Estimated by a model fitted to DFT

Crystal  Theory  Remark  Work of separation [J/m²]
Im-3m Na(110) on Ia-3 Lu2O3(110)  ML-r²SCAN+rVV10  this method failed a lab check: work of separation  0.7
Pnma SrRuO3(100) on Pm-3m HoMg(110)  ML-r²SCAN+rVV10  -  4.38
P63/mmc NiAs(10-10) on Fm-3m Cs2ZrCl6(100)  ML-r²SCAN+rVV10  this method failed a lab check: work of separation  0.17
Fm-3m Rh(110) on F-43m ZnTe(100)  ML-r²SCAN+rVV10  this method failed a lab check: work of separation  2.04
IrO₂ (101) [P4₂/mnm] on CaCd₂Sb₂ (0001) [P3̄m1]  ML-r²SCAN+rVV10  this method failed a lab check: work of separation  1.17
HfGeO₄ (001) [I4₁/a] on KCl (100) [Fm3̄m]  ML-r²SCAN+rVV10  -  0.32
Mg (0001) [P6₃/mmc] on Pt₂Te₃ (0001) [R3̄m]  ML-r²SCAN+rVV10  -  0.73
Cc Cu2SiSe3(010) on I-42m Cu2HgGeS4(110)  ML-r²SCAN+rVV10  -  0.85
TiAlN₂ (110) [P4/mmm] [rock salt (100)] on ZrTe₂ (0001) [P3̄m1]  ML-r²SCAN+rVV10  -  0.78
SrSn (010) [Cmcm] on Ga (001) [Cmce]  ML-r²SCAN+rVV10  -  1.11
Fm-3m KI(110) on R3m GeTe(11-20)  ML-r²SCAN+rVV10  -  0.26
Pt (110) [Fm3̄m] on RbTbSe₂ (0001) [R3̄m]  ML-r²SCAN+rVV10  this method failed a lab check: work of separation  0.69
Ga(010) on KCl(001) (rock salt structure)  ML-r²SCAN+rVV10  this method failed a lab check: a work of adhesion's change between two substrates  0.27
P-3m1 MgO2H2(0001) on Fm-3m SrO(100)  ML-r²SCAN+rVV10  -  0.92
P63/mmc Hf(0001) on I4/mcm TiSb2(101)  ML-r²SCAN+rVV10  -  3.12
YZn (100) [Pm3̄m] on Sc₄C₃ (110) [I4̄3d]  ML-r²SCAN+rVV10  this method failed a lab check: work of separation  2.31
Pd (100) [Fm3̄m] on IrGe (001) [Pnma]  ML-r²SCAN+rVV10  -  3.58
MoB (001) [I4₁/amd] on Rh (100) [Fm3̄m]  ML-r²SCAN+rVV10  -  5.25
CrB (010) [Cmcm] on ScS (100) [Fm3̄m]  ML-r²SCAN+rVV10  -  2.4
Y₂C (0001) [R3̄m] on YB₂ (101̄1) [P6/mmm]  ML-r²SCAN+rVV10  -  2.2
LaSn₃ (100) [Pm3̄m] on AgInO₂ (011̄2) [R3̄m]  ML-r²SCAN+rVV10  this method failed a lab check: work of separation  1.45
TiSi₂ (001) [Fddd] on SrHCl (001) [P4/nmm]  ML-r²SCAN+rVV10  this method failed a lab check: work of separation  0.54
Nb₃Au (100) [Pm3̄n] on Ti₂AlC (0001) [P6₃/mmc]  ML-r²SCAN+rVV10  -  4.47
P63/mmc C(0001) on P4/mmm Ba2Nb5O9(001)  ML-r²SCAN+rVV10  -  1.03
Cu₂GeS₃ (010) [Cc] on CdS (110) [F4̄3m]  ML-r²SCAN+rVV10  -  0.46
PtCoO₂ (011̄2) [R3̄m] on LuNiSb (110) [F4̄3m]  ML-r²SCAN+rVV10  this method failed a lab check: work of separation  2.9
Ti₃AlC₂ (0001) [P6₃/mmc] on TaB₂ (0001) [P6/mmm]  ML-r²SCAN+rVV10  -  7.22
P21/c MoO2(010) on Fm-3m Pt(110)  ML-r²SCAN+rVV10  -  1.7
CuInS₂ (110) [I4̄2d] on ThNiSn (110) [F4̄3m]  ML-r²SCAN+rVV10  -  1.75
Fm-3m Al(110) on R-3m Ba3V2O8(01-12)  ML-r²SCAN+rVV10  this method failed a lab check: work of separation  0.91
CrB₄ (100) [Pnnm] on FePt (001) [P4/mmm]  ML-r²SCAN+rVV10  -  6.66
P-6m2 TaN(10-11) on P42/mnm Ti2N(210)  ML-r²SCAN+rVV10  -  4.05